Learned estimates of DFT results for known or invented materials (not simulated directly).

1. GaAs₀.₂₅Sb₀.₇₅/InP interface grown on GaAs(001): ML-HSE06+SOC (remark: this method failed a lab check) hole barrier from the first layer into the second 1.19 eV
2. GaAs0.5Sb0.5/In0.25Al0.75As on GaAs(001): ML-HSE06+SOC (remark: this method failed a lab check) hole barrier from the first layer into the second 0.98 eV
3. In₀.₂₅Ga₀.₇₅As/AlAs interface grown on Ge(110): ML-HSE06+SOC (remark: this method failed a lab check) hole barrier from the first layer into the second 0.71 eV
4. InAs/In₀.₃₁₂₅Ga₀.₆₈₇₅As₀.₉₃₇₅P₀.₀₆₂₅ interface grown on InP(001): ML-HSE06+SOC (remark: this method failed a lab check) hole barrier from the first layer into the second 0.08 eV
5. In₀.₁₂₅Al₀.₁₈₇₅Ga₀.₆₈₇₅Sb/Al₀.₀₆₂₅Ga₀.₉₃₇₅Sb interface grown on InAs(110): ML-HSE06+SOC (remark: this method failed a lab check) hole barrier from the first layer into the second 0.00 eV
6. In0.0625Ga0.9375As0.1875P0.8125/In0.375Al0.625As on In0.9625Ga0.0375P(001): ML-HSE06+SOC (remark: this method failed a lab check) hole barrier from the first layer into the second 0.28 eV
7. Al₀.₁₈₇₅Ga₀.₈₁₂₅As/Zn₀.₁₈₇₅Mg₀.₈₁₂₅S₀.₉₃₇₅Te₀.₀₆₂₅ interface grown on Si(110): ML-HSE06+SOC (remark: this method failed a lab check) hole barrier from the first layer into the second 1.80 eV
8. Zn₀.₇₅Mg₀.₂₅S₀.₆₂₅Se₀.₃₇₅/GaAs₀.₇₅P₀.₂₅ interface grown on GaAs(001): ML-HSE06+SOC (remark: this method failed a lab check) hole barrier from the first layer into the second -1.34 eV